Machine-learning estimates, not calculations

Compound & Method & Remark & Work of separation [J/m²] \\
\hline
La(111)/Mo-terminated Mo$_{2}$B(001) interface & ML-predicted r2SCAN+rVV10 & this method has passed no lab check, and failed one on pairs that react & 3.07 \\
L12 CuAu$_{3}$(110) on tetragonal Sn(101) & ML-predicted r2SCAN+rVV10 & - & 1.92 \\